Machine-learning estimates, not calculations

Compound & System & Theory & Result \\
\hline
4H-SiC & one Na atom in place of a host Si atom immediately neighbouring the Ru-on-C substitution & surrogate HSE06 & defect-pair binding energy for Na_Si(-3) + Ru_C(+1) → Na_Si–Ru_C(-2) 2.91 eV \\
monoclinic HfO2 & Zr-on-Hf substitution and the H interstitial on neighbouring sites & estimated HSE06 & complex binding energy for total charge -1 0.11 eV \\